Source of all values: a machine-learned model estimating the named method's output, not calculations or measurements. Some random noise has been added.

Entry for a single Al atom replacing Si with Nb at a site normally held by Si as its nearest neighbour in SiGe, ordered as zinc blende (the real alloy is random): surrogate HSE06 complex binding energy (sum of the two neutral formation energies minus that of the neutral pair) = 1.2 eV.
Note that the surrogate HSE06 pair stabilization energy (energy saved by combining two neutral defects into a neutral complex) for the Pd_i defect and interstitial Mo side by side in Si is about 0.7 eV.
Next is a vacant site bordered by two Se and one Al in substitutional positions in Si (remark: all defects neutral), where surrogate HSE06 puts the cumulative binding energy at 6.8 eV.
Our surrogate r2SCAN estimate of the relaxed work of separation (impurity left on the energetically preferred surface) for the Cu(001)/TaB(111) (CrB structure) interface after the addition of S impurities at 1.2e15 cm⁻² (remark: not checked against measurements) is 1.2 J/m2.
